Approximate values from a learned model for materials that may not exist.

film of Re3Mo on a-HfO2 / ML-r²SCAN (remark: a learned potential made the glass) / unrelaxed W_sep: 2.8 J/m2
non-crystalline 88.6Ta2O5·9.5BaO·1.9Nb2O5 / ML-r²SCAN (remark: a learned potential made the glass) / ε(0): 19
non-crystalline Ag36Ge9Te55 / ML-r2SCAN+rVV10 (remark: a learned potential made the glass) / elastic modulus: 34 GPa
a-Fe70Ni13P17 / ML-r²SCAN (remark: a learned potential made the glass) / ΔE_form: -0.1 eV per atom
CdGa2SiAs4 [I-42m], As migration by the interstitial mechanism, path: the easiest / ML-r2SCAN+rVV10 on a learned potential's paths / diffusion energy barrier: 0.5 eV
monoclinic La2AuS4 [P21/c] / ML-r2SCAN+rVV10 / formation energy: -1.8 eV per atom
In0.9375Al0.0625As0.875Sb0.125–InP0.5625Sb0.4375 heterointerface on GaSb(001) / ML-HSE06 + spin-orbit coupling (remark: this method failed a lab check) / Ev(In0.9375Al0.0625As0.875Sb0.125) - Ev(InP0.5625Sb0.4375): -0.1 eV
Zr2Ta2IrC3 [R-3m] / ML-r²SCAN / Drude plasma frequency: 4.0 eV
Ga2GeTe [Pbam], (211) surface, from the bulk band edges / ML-r2SCAN+rVV10 / valence band maximum below the vacuum level: 4.8 eV
non-crystalline Si0.58Y0.29Ta0.13O1.257N0.442 / ML-HSE06 (remark: a learned potential made the glass) / estimated band gap (tail states included): 4.1 eV
monoclinic ZrTeS2 [P21/m], T = 300 K / ML-r2SCAN+rVV10 / isotopically pure κph: 7 W m⁻¹ K⁻¹
tetragonal BaTiO3(100) with a LaCuO3(10-14) overlayer / ML-r2SCAN+rVV10 (remark: this method failed a lab check) / separation work: 2.1 J/m2
orthorhombic Mg2TaTeW3N4 [Pmn21], neutral V_Te center, μ_Te at the Te-rich limit / ML-r²SCAN / defect formation energy: 1.3 eV
MgF2(101)/AlInN2(100) [wurtzite (11-20)] heterostructure / ML-r2SCAN+rVV10 with HSE06 band edges / Ev(MgF2) - Ev(AlInN2): -4.4 eV
CaIn5O8 [R-3m] / ML-r²SCAN / estimated energy gap: 0.0 eV
triclinic CsKGe2Pb2O7(1 0 0) surface [P-1] / ML-r²SCAN / valence band maximum below the vacuum level: 5.0 eV